Learned estimates of DFT results for known or invented materials (not simulated directly).

LaCo3O6 (R3) by ML-r2SCAN → electronic permittivity by r2SCAN 7.7
Ba4LiAuO6 (P31m) by ML-r2SCAN → electronic permittivity 4.2